Neural-network predictions for possibly hypothetical materials (not simulated directly):

compound & space group & method & remark & estimated logarithmic volume derivative of the minimum direct bandgap [eV] \\
\hline
SrInBi & P3m1 & ML-r²SCAN+rVV10 & - & 0.9 \\
AcSrAsS & R3m & ML-r²SCAN+rVV10 & - & 2.6 \\
Sr3SbAs3O & Pnma & ML-r²SCAN+rVV10 & - & 0.5 \\
CrMg5Se6 & C2/m & ML-r²SCAN & - & 0.9 \\
LiBe2AlTeSe3 & I-42m & ML-r²SCAN+rVV10 & - & 2.2 \\
ordered In0.25Ga0.75Se & P6_3mc & ML-r²SCAN+rVV10 & - & -0.3 \\
HgBaAsO5H & Pnma & ML-r²SCAN & - & -0.3 \\
BaHgGeS4 & Ama2 & ML-r²SCAN+rVV10 & - & 0.3 \\
Ta2Y2GeP2O15 & R3m & ML-r²SCAN & - & -4.2 \\
CaBiO2At & P3221 & ML-r²SCAN & - & -2.0 \\
Mg2Cr4CuNiO16 & Imm2 & ML-r²SCAN+U & - & 2.1 \\
W3MgNa2K2O12 & P2/c & ML-r²SCAN & - & -0.2 \\
RuHg3Mg8S12 & P1 & ML-r²SCAN & - & -1.9 \\
HoNaP4O12 & C2/c & ML-r²SCAN & 4f levels left out & -3.8 \\
As2Te2S & R-3m & ML-r²SCAN+rVV10 & - & 2.5 \\
CsCaF3 (cesium calcium fluoride) & Pnma & ML-r²SCAN & - & -6.5 \\
LaSbAtBr5 & Cmcm & ML-r²SCAN+rVV10 & - & 0.5 \\
In2LiAgTe2S2 & C2 & ML-r²SCAN+rVV10 & - & -1.7 \\
SnTaVO6 & P42nm & ML-r²SCAN+U & - & 0.8 \\
PdAl2F6 & P6_3mc & ML-r²SCAN+U & - & -0.7 \\
Ag2Ca5As5BrF12 & I4/mcm & ML-r²SCAN & - & 0.2 \\
MnCoF4 & P2_1/c & ML-r²SCAN+U & - & 2.6 \\
FeNdBi2O6 & R3 & ML-r²SCAN+U & 4f levels left out & 0.8 \\
CaSb4N6H18S7 & P-1 & ML-r²SCAN+rVV10 & - & 1.2 \\
ordered Mg0.4Cd0.6Se0.2S0.8 & I-4m2 & ML-r²SCAN+rVV10 & - & -2.9 \\
ordered Ba0.5Ca0.5RuO4 & R-3 & ML-r²SCAN & - & 0.3 \\
CdI2 (cadmium(II) iodide) & R-3m & ML-r²SCAN+rVV10 & - & 0.8 \\
GaInBa2O5 & Cmc2_1 & ML-r²SCAN+rVV10 & - & -2.8 \\
H4C3Br5O5 & P-4 & ML-r²SCAN+rVV10 & - & 0.6 \\
ordered TiSi0.5Ge0.5Te4 & Aea2 & ML-r²SCAN+rVV10 & - & 1.1 \\
SnMg3Se2F6 & P-3m1 & ML-r²SCAN & - & -1.6 \\